## Ni5Cu (space group C2/m)
ML-r2SCAN results
imaginary part of the interband dielectric function at 0.5 eV: 75

## intermetallic Ca4Ni2Ag5 (space group P2/m)
ML-r2SCAN results
visible light transmission (VLT) through a 10 nm film: 34.6 %